Estimates, from a fitted model

Table. ML-estimated hardness [GPa].
MgVHoNbTi (Im-3m): 3.22
FeV3H6S6: 3.21
Mn3Ge2N: 6.2
Ta0.9Re0.1: 4.19
Y1.5Sc0.5Te3: 2.14
Cr2MnGe: 7.1
Ir3Si0.98B0.02: 11.4
Zr3Cr: 3.54
HfZrMoC3: 21.1
Ta0.7W0.3C: 15.9
SrCr6: 5.9
Yb2Ru4Se11: 3.82
SrAlAgS3: 2.22
ErSi2: 4.06
Lu(Co2Ge)2: 7.8
Hf2GeC: 4.89
Mg1.29Tl0.86Ir5B2: 8.5
Ti2Al0.91Sn0.09C: 5.1
YGa2Ni2: 4.82
In21Bi25: 0.70
LiZn4H13Os2: 2.87
Tl2Ge(PS3)2: 0.72
YCrNi4: 5.4
Ge2Rh: 6.0